In place of calculations or measurements, all entries below give a machine-learned model's estimate of what the named method would yield. Some random noise has been added.

In estimated r2SCAN, the best-site segregation energy (interface minus semiconductor interior) associated with the Ru$_{2}$Si/SiGe(110) interface with the Zn_i defect (remark: an idealized interface) is about -1.8 eV.
Estimated HSE06 | Cd on Si's site next to interstitial Al in zinc-blende SiGe (F-43m, an ordered alloy) | binding energy Eb (neutral defects, positive = bound) | about 2.14 eV
For the Cr interstitial at an interface site in the amorphous Y$_{0.8}$Sr$_{0.2}$O$_{1.4}$/Si(100) stack (remark: an idealized interface; a learned potential made the glass), we find the estimated r2SCAN dopant segregation energy to be 0.3 eV.
Estimated r2SCAN | an interface holding 3.8 N atoms per square nanometre between Cu(001) and Ta-terminated TaB$_{2}$(0001) (remark: not checked against measurements) | work of separation | about 2.9 J/m²
According to estimated HSE06, the E$_b$ (neutral defects, energy released on pairing) for a vanadium interstitial defect adjacent to a Sb substitutional on Al in 2H-aluminium nitride equals 0.4 eV.
The value we adopt for the estimated HSE06 pairing energy for neutral defects (isolated defects minus complex) of the manganese-silicon pair (Mnᵢ–Si_{Zr}) in monoclinic HfZrO₄ (Pc, monoclinic, long-range-ordered alloy) is 2.1 eV.
The estimated r2SCAN value of the segregation energy (minimum dopant energy over interface sites minus its energy within the semiconductor) for a single Be atom replacing Si placed at the Rh$_{2}$Si (Co2Si type)-on-Si(110) interface (remark: an idealized interface) is -2.1 eV.
Using estimated r2SCAN, we find that the interface segregation energy (lowest-energy interface site minus semiconductor bulk site) for C substituting for Si at the boundary between SiGe(100) and a film of amorphous Ti$_{0.8}$Si$_{0.2}$O$_{2}$ (remark: an idealized interface; a learned potential made the glass) is -1.30 eV.
System: the 1NN complex of a single W vacancy with Zr at a site normally held by W in ML WSe$_{2}$; functional: estimated HSE06; pair dissociation energy (energy needed to split the neutral pair into isolated neutral defects): 0.37 eV.
With exchange and correlation described by estimated HSE06, the pairing energy (energy released on pairing) for neutral defects for Co on Si's site next to interstitial Li in diamond cubic Si (Fd-3m) is 1.7 eV.
Estimated segregation energy (final minus initial energy as the dopant leaves the semiconductor interior for the best interface site) for V$_{5}$Si$_{3}$ on Ge(100) with one Mo atom in an interstitial position at the interface (remark: an idealized interface) (estimated r2SCAN): -3.3 eV.
The estimated HSE06 prediction for the pairing energy (neutral defects, energy cost of separating the pair) of Se on Si's site next to interstitial Co in zinc-blende SiGe (F-43m, an ordered alloy) is about 0.8 eV.
Evaluating the neutral-interstitial binding energy for interstitial Ni added to a complex of one vacancy and one Al on adjoining lattice sites in Si with estimated HSE06 gives about 2.72 eV.
